Estimates, from a fitted model

Columns: ML-estimated ionization potential [electron volts]; ML-estimated bandgap [eV]
B2Se3 (space group Fddd) = 6.02 2.3
Si3N3.98O0.02 = 6.93 5.2
BeZn2Sb2 = 4.92 0.48
SrMg2Cd3P4 = 4.79 1.6